Surrogate-model predictions

Formula & Space group & System & Functional & Remark & Result \\
\hline
WS2 & P63/mmc & Ta migration by the interstitial mechanism, bulk 2H, charge 0 & surrogate r2SCAN & - & long-range migration barrier 1.66 eV \\
In2O3 & - & C atom at an interstitial site, q = +4, bixbyite & ML-estimated HSE06 & - & migration barrier 1.81 eV \\
wurtzite BeO & - & 1NN complex of Ga on the Be sublattice with the O vacancy & ML-HSE06 & shallow levels aren't counted & ε(+3/+1) referenced to the valence band edge 2.17 eV \\
monoclinic HfO2 & - & interstitial Fe next to an extra, interstitial Li atom & ML-HSE06 & shallow levels aren't counted & energy of the +1/-1 transition above the valence band top 5.19 eV \\
zinc-blende SiC & - & P on Si's site next to a vacancy of C & ML-HSE06 & - & neutral binding energy 1.38 eV \\
silicon & - & Au on Si's site next to interstitial Cl & ML-HSE06 & shallow levels aren't counted & location of ε(+2/+1) above the valence band edge 0.01 eV \\
wurtzite GaN & P63mc & calcium in place of one gallium atom paired with interstitial nitrogen & ML-predicted HSE06 & shallow levels aren't counted & E_C − ε(+2/+1) 2.33 eV \\
anatase TiO2 & - & Sn interstitial, q = +2 & estimated HSE06 & - & migration barrier 1.24 eV \\
α-quartz SiO2 & P3221 & tin replacing a silicon atom paired with a beryllium atom at an interstitial site & surrogate HSE06 & - & pair binding energy at total charge -1 1.17 eV \\
wurtzite AlN & - & Sn-on-Al substitution and a single S atom replacing N side by side & surrogate HSE06 & - & reaction energy gain for S_N(+1) + Sn_Al(-1) → S_N–Sn_Al(0) 1.12 eV \\
monoclinic ZrO2 & - & single Sc atom replacing Zr directly beside the K interstitial & ML-estimated HSE06 & - & binding energy with the Fermi level at the conduction band's bottom 0.34 eV \\
InGaZnO4 & P2/m & one B atom in place of a host Ga atom adjacent to Mg substituting for Ga, an ordered alloy & surrogate HSE06 & - & complex binding energy, B_Ga(0) + Mg_Ga(-1) → B_Ga–Mg_Ga(-1) 0.17 eV \\
α-Al2O3 & R-3c & nearest-neighbour pair of P occupying one Al site and a single C atom replacing O & estimated HSE06 & - & complex binding energy for total charge +2 1.55 eV \\
fluorite CaF2 & - & mobile interstitial As in the +5 charge state & ML-estimated r2SCAN & - & migration barrier 2.53 eV \\
bixbyite Sc2O3 & - & Se on O's site next to Si on Sc's site & estimated HSE06 & shallow levels aren't counted & E(+3/+1) − E_VBM 1.45 eV \\
diamond-cubic Ge & Fd-3m & Sb replacing a Ge atom beside Cl on the Ge site & ML-estimated HSE06 & - & pair binding energy at total charge +1 0.88 eV \\